Values estimated by a neural network for possibly hypothetical materials (not calculations).

ML-r²SCAN+rVV10 shifted to the HSE06 gap run on ZrK2I2Br4 (space group C2/m) finished: 589 nm birefringence = 0.10